Learned estimates of DFT results (not first-principles results):

We ran ML-RPBE on the (001) face of tetragonal Mn2NiSi in I-4m2, tetragonal and found that its RPBE ΔE_ads(*H) is -0.36 eV. When monoclinic La6Ge2BiSe3 in C2/m, monoclinic is calculated with ML-r²SCAN+rVV10, the ωp is 2.57 eV.